Machine-learning estimates for possibly hypothetical materials.

We ran ML-r2SCAN meta-GGA on Sr$_2$InGaO$_5$ (Cmc2$_1$, No. 36) (at 300 K) and found that its median lifetime of heat-carrying phonons is 8 ps. When Zn$_2$WO$_5$ (Pnma, No. 62) is calculated with ML-r²SCAN shifted to the HSE06 gap, the photon energy hν at the 1 per micron onset of direct absorption is 4.3 eV. When WPt$_9$Zn$_2$ (P4/mmm, No. 123) is calculated with ML-r2SCAN meta-GGA, the ε″(633 nm) is 41. When SrCN$_2$(01-12) on top of Te(10-10) is calculated with ML-r²SCAN+rVV10, the potential step due to the interface dipole is -0.5 eV. We ran ML-r2SCAN meta-GGA on GaSnNbO$_6$ (P-31c, No. 163) and found that its elastic modulus is 265 GPa. We ran ML-r2SCAN meta-GGA on CaY$_2$Al$_3$ (P4/mmm, No. 123) and found that its C33 is 80 GPa. We ran ML-r2SCAN meta-GGA on Co$_3$Ni (P4$_2$/mnm, No. 136) and found that its C44 is 143 GPa. We ran ML-r²SCAN+rVV10 on K$_2$CdZrSe$_4$ (P2/m, No. 10) (at 300 K) and found that its lattice thermal diffusivity α$_L$ is 0.8 mm²/s.